Estimates for ideal, clean interfaces

cubic LiGa (111)/cubic RuAl (111); surrogate r2SCAN+rVV10; interfacial work of separation 3.75 J m-2